Compound & Symmetry & System & Functional & Result \\
\hline
monoclinic La2 Mg1 Sn1 Te6 & P2_1/m & - & ML-r2SCAN+rVV10 & estimated E_g 0.00 eV \\
Li8HfO6 & R-3 & Hf and Li on each other's sites, charge: 0 & ML-r2SCAN & antisite pair formation energy (nearby sites) 3.10 eV \\